# Approximate values from a learned model (not simulated directly)

We ran ML-r2SCAN+rVV10 on Cu₂I₄NaRb in #23 and found that its electron effective mass m* is 0.60 m_e. We ran ML-DFT-r2SCAN on AlB₄Cr in #71 and found that its ΔEf is -0.20 eV atom⁻¹. We ran ML-r2SCAN+rVV10 on KNaHg3Te2Se2 in Pc and found that its electron effective mass m* is 0.156 m_e. When BaTiO3/Ba0.5Ca0.5HfO3 on K0.5Na0.5TaO3(001) is calculated with an ML model of a dielectric-dependent hybrid + spin-orbit coupling (remark: this method failed a lab check), the CBO (second layer − the first layer) is 2.06 eV. When a (102) slab of O₂Si in #14 is calculated with ML-DFT-r2SCAN, the ionization potential (IP) is 7.71 eV. We ran ML-DFT-HSE06 on O₆PtRa₂Ti in #139 and found that its predicted VBM–CBM gap is 2.10 eV. When non-crystalline In₀.₇₈Nb₀.₁₂Bi₀.₁O₁.₆₂ is calculated with ML-r2SCAN+rVV10 (remark: a learned potential made the glass), the modulus of elasticity is 94 GPa. When the point defect Vac_{Bi}[0] in BiIn₂S₄ in #126 (Bi-rich) is calculated with ML-r2SCAN+rVV10, the E_f is 2.45 eV. We ran ML-DFT-HSE06 on Ga₄GeO₈ in #148 and found that its predicted VBM–CBM gap is 4.43 eV. We ran ML-r2SCAN with HSE06 band edges on the point defect Os_{Sr} in O₇OsSr₃ in #124 (in the growth that favours it most) (remark: further charges may be stable) and found that its formation energy (EF = Eg/2) is 1.06 eV. We ran ML-r2SCAN+rVV10 on AlCl₃ in #12 (at 300 K) and found that its lattice thermal conductivity without isotope scattering is 7.0 W/(m·K). We ran ML-DFT-r2SCAN on GaSeCl in P213 and found that its high-frequency dielectric constant ε∞ (r2SCAN) is 4.02.